Machine-learning estimates for materials that may not exist (not simulated directly)

Calculations on monoclinic potassium dithioferrate (space group C2/c) (at 300 K) with ML-r2SCAN+rVV10 yield a phonon thermal conductivity of the isotopically pure crystal of 1.75 W/m·K.

Calculations on monoclinic YCu₂ScS₄ (space group P2/m) (temperature: 300) with ML-r2SCAN yield a mean κ_lat at 300 K with no phonon–isotope scattering (r2SCAN phonon BTE) of 1.97 W/m·K.

With ML-r2SCAN, we obtain for monoclinic Tl₂MnCdScTe₄ (space group Cm) a mean κ_lat at 300 K with no phonon–isotope scattering (r2SCAN phonon BTE) of 0.42 W/m·K.

With ML-r2SCAN, we obtain for monoclinic gallium trichloride (space group P2₁/c) (at 300 K) a phonon thermal conductivity of the isotopically pure crystal of 0.58 W/m·K.

With ML-r2SCAN, we obtain for rhombohedral NaSn₂(AsO₄)₃ (space group R-3) (temperature: 300) a mean κ_lat at 300 K with no phonon–isotope scattering (r2SCAN phonon BTE) of 2.01 W/m·K.

Calculations on triclinic GaClO₄·H₂O (space group P-1) (at 300 K) with ML-r2SCAN yield a phonon thermal conductivity of the isotopically pure crystal of 2.94 W/m·K.

Calculations on monoclinic Na₆GaAs₃ (space group P2₁/c) (temperature: 300) with ML-r2SCAN+rVV10 yield a mean κ_lat at 300 K with no phonon–isotope scattering (r2SCAN phonon BTE) of 0.71 W/m·K.

Calculations on cubic La₄SnSe₈ (space group F-43m) (at 300 K) with ML-r2SCAN yield a phonon thermal conductivity of the isotopically pure crystal of 1.36 W/m·K.

With ML-r2SCAN, we obtain for monoclinic RbLiHPO₃ (space group C2) a mean κ_lat at 300 K with no phonon–isotope scattering (r2SCAN phonon BTE) of 1.21 W/m·K.

Calculations on monoclinic niobium tetrabromide (space group C2/m) with ML-r2SCAN+rVV10 yield a mean κ_lat at 300 K with no phonon–isotope scattering (r2SCAN phonon BTE) of 1.86 W/m·K.

Calculations on monoclinic K₃CdB₅O₁₀ (space group P2₁/c) (at 300 K) with ML-r2SCAN yield a phonon thermal conductivity of the isotopically pure crystal of 0.98 W/m·K.

With ML-r2SCAN+U, we obtain for orthorhombic ZnFeTi₄O₁₀ (space group Amm2) (at 300 K) a phonon thermal conductivity of the isotopically pure crystal of 6.0 W/m·K.

Calculations on cubic Cd₂Cu₂OF₆ (space group Fd-3m) (at 300 K) with ML-r2SCAN+U yield a phonon thermal conductivity of the isotopically pure crystal of 2.83 W/m·K.

With ML-r2SCAN, we obtain for Cs4La3AuO8 (space group P-1) (at 300 K) a phonon thermal conductivity of the isotopically pure crystal of 1.66 W/m·K.

With ML-r2SCAN, we obtain for LiScW2O8 (space group P2/c) (at 300 K) a phonon thermal conductivity of the isotopically pure crystal of 2.70 W/m·K.

With ML-r2SCAN, we obtain for tetragonal La₃PrSn₄O₁₄ (space group P4/ncc) (at 300 K) a phonon thermal conductivity of the isotopically pure crystal of 4.3 W/m·K.

With ML-r2SCAN+U, we obtain for Zn4Si2O7(OH)2 (space group Imm2) (at 300 K) a phonon thermal conductivity of the isotopically pure crystal of 5.0 W/m·K.

With ML-r2SCAN, we obtain for tetragonal SnHfO₄ (space group I4₁/amd) (at 300 K) a phonon thermal conductivity of the isotopically pure crystal of 7.9 W/m·K.

Calculations on orthorhombic BaAu₂SnSe₄ (space group Pban) (at 300 K) with ML-r2SCAN+rVV10 yield a phonon thermal conductivity of the isotopically pure crystal of 0.78 W/m·K.

With ML-r2SCAN, we obtain for orthorhombic Ag₈Br₃F₅ (space group Pmma) (at 300 K) a phonon thermal conductivity of the isotopically pure crystal of 0.43 W/m·K.

Calculations on tetragonal ordered BeTe₀.₆Se₀.₄ (space group I-4m2) (at 300 K) with ML-r2SCAN yield a phonon thermal conductivity of the isotopically pure crystal of 55 W/m·K.

Calculations on NaInTe2 (space group I-42d) (temperature: 300) with ML-r2SCAN yield a mean κ_lat at 300 K with no phonon–isotope scattering (r2SCAN phonon BTE) of 0.80 W/m·K.

Calculations on tetragonal CaP₂F₈ (space group P4₂/nnm) (at 300 K) with ML-r2SCAN yield a phonon thermal conductivity of the isotopically pure crystal of 1.22 W/m·K.

Calculations on trigonal NaTaCrAtSe₃ (space group P3m1) with ML-r2SCAN+rVV10 yield a mean κ_lat at 300 K with no phonon–isotope scattering (r2SCAN phonon BTE) of 2.77 W/m·K.

With ML-r2SCAN, we obtain for tetragonal ZnH₄As₂O₈ (space group I-42d) a mean κ_lat at 300 K with no phonon–isotope scattering (r2SCAN phonon BTE) of 1.86 W/m·K.

Calculations on trigonal ThSnBr₆ (space group P-31c) (at 300 K) with ML-r2SCAN+rVV10 yield a phonon thermal conductivity of the isotopically pure crystal of 0.43 W/m·K.

Calculations on monoclinic K₂CdSnTeSeS₂ (space group Cm) (temperature: 300) with ML-r2SCAN yield a mean κ_lat at 300 K with no phonon–isotope scattering (r2SCAN phonon BTE) of 0.68 W/m·K.

With ML-r2SCAN, we obtain for orthorhombic vanadium pentoxide (space group Pmmn) (temperature: 300) a mean κ_lat at 300 K with no phonon–isotope scattering (r2SCAN phonon BTE) of 6.4 W/m·K.

Calculations on monoclinic NiH₂P₂O₇ (space group C2/c) (at 300 K) with ML-r2SCAN+U yield a phonon thermal conductivity of the isotopically pure crystal of 4.5 W/m·K.

Calculations on orthorhombic Cs₉In₆As₅Se₅S₁₃ (space group Pmm2) (at 300 K) with ML-r2SCAN+rVV10 yield a phonon thermal conductivity of the isotopically pure crystal of 0.38 W/m·K.

Calculations on monoclinic rubidium thulium double tungstate (space group C2/c) (at 300 K) with ML-r2SCAN yield a phonon thermal conductivity of the isotopically pure crystal of 2.78 W/m·K.

Calculations on orthorhombic Zr₃ScN₃F₆ (space group Pmm2) (at 300 K) with ML-r2SCAN yield a phonon thermal conductivity of the isotopically pure crystal of 4.8 W/m·K.